Estimated by a model fitted to DFT

Within ML-estimated HSE06, Re hopping via vacancies in Ga2O3 in C2/m (β-phase, on Ga's site, paired with a vacancy of Ga, charge +1) is found to have a migration barrier of 3.23 eV.